{"formula": "La3I2ClO15", "sg": "No. 8", "xc": "ML-r2SCAN", "hole mass [m_e]": 7.7}
{"formula": "K3Na3CaCl8", "sg": "No. 166", "xc": "ML-r²SCAN+rVV10", "hole mass [m_e]": 4.8}
{"formula": "KLa5Ti5O18", "sg": "No. 146", "xc": "ML-r2SCAN", "hole mass [m_e]": 4.1}
{"formula": "RbCBr4", "sg": "No. 206", "xc": "ML-r²SCAN+rVV10", "hole mass [m_e]": 3.6}
{"formula": "ordered Ba0.5Ca0.5SeO4", "sg": "No. 164", "xc": "ML-r2SCAN", "hole mass [m_e]": 3.9}
{"formula": "C24H30La8O6Se2", "sg": "No. 2", "xc": "ML-r²SCAN+rVV10", "hole mass [m_e]": 5.1}
{"formula": "La3AgO6", "sg": "No. 8", "xc": "ML-r2SCAN", "hole mass [m_e]": 3.07}
{"formula": "FrTlGeF6", "sg": "No. 140", "xc": "ML-r2SCAN", "hole mass [m_e]": 2.50}
{"formula": "Ni2W(CN)8", "sg": "No. 140", "xc": "ML-r2SCAN", "hole mass [m_e]": 1.57}
{"formula": "SrCrO4", "sg": "No. 62", "xc": "ML-r2SCAN", "hole mass [m_e]": 4.3}
{"formula": "Cu8Bi2MnO10", "sg": "No. 2", "xc": "ML-r2SCAN", "hole mass [m_e]": 6.8}
{"formula": "MgAl2GeN4", "sg": "No. 121", "xc": "ML-r2SCAN", "hole mass [m_e]": 1.54}
{"formula": "BaPtIrO6", "sg": "P-31c", "xc": "ML-r2SCAN", "hole mass [m_e]": 4.4}
{"formula": "Te7H15NO10V", "sg": "No. 2", "xc": "ML-r²SCAN+rVV10", "hole mass [m_e]": 14.7}
{"formula": "CsAg2Sc3F12", "sg": "R-3m", "xc": "ML-r2SCAN", "hole mass [m_e]": 27.8}
{"formula": "CsAgNpSe3", "sg": "No. 63", "xc": "ML-r²SCAN+rVV10", "hole mass [m_e]": 1.78}